Estimates, from a fitted model

For each compound: ML-estimated Debye temperature [kelvins]; ML-estimated melting point [K]; ML-estimated formation enthalpy [eV/atom]; ML-estimated bulk modulus [GPa]; ML-estimated Young's modulus [GPa]
Tb3CoC, 240, 1394, -0.37, 76, 90
Ni0.9Ru0.1, 440, 1642, 0.00, 199, 240
Eu3CoTe4, 180, 1484, -1.5, 38.7, 52
VFeNi4, 460, 1479, -0.14, 196, 240
K0.4Na0.6AsSe2, 170, 688, -0.63, 18.1, 25
Rb0.95Ni1.71Mo0.15Se2, 170, 1182, -0.65, 31.4, 38
In3Mg9Sb, 250, 800, -0.18, 42.0, 47
Cs4MgP2, 130, 869, -0.53, 15.4, 16
SmAu5Al7, 280, 1350, -0.51, 119, 130
SrCu2As1.65Sb0.35, 230, 1247, -0.58, 63, 68
MoFe, 430, 1797, 0.02, 246, 270
BaCo2Se2O, 230, 1431, -1.3, 51, 67
Rh0.03Co0.97, 450, 1695, -0.01, 192, 210
Ti3Si4, 640, 1907, -0.68, 146, 250
CaIrSn3, 210, 1231, -0.53, 81, 75
Nb0.22Mo0.78B2, 740, 2627, -0.47, 278, 480
Bi2Rh3.5Se0.3S1.7, 200, 1246, -0.38, 109, 100
PdSi2, 350, 1178, -0.33, 139, 130
Hf1.4Zr0.6Al4C5, 640, 2495, -0.59, 187, 320
AgRuS2, 230, 1273, -0.34, 100, 72
TaPtP, 300, 1829, -0.75, 244, 230
Zr5Ge3Si, 400, 2366, -1.0, 131, 220
MoCrGeC, 420, 1728, -0.13, 202, 230
V7Y5, 250, 1379, 0.04, 73, 67